1. Ta5Si3 on InGaP2(110): ML-r2SCAN meta-GGA interface energy 1.19 J m-2
2. Sc3Al9Ga4Ni9Pt2 (#156): ML-r2SCAN meta-GGA bulk modulus K 141 GPa
3. Ti3NbIn2C2 (#156): ML-r2SCAN meta-GGA estimated Eg 0.00 eV
4. Pb15VS48 (P1): ML-r2SCAN+rVV10 rigidity modulus 9.4 GPa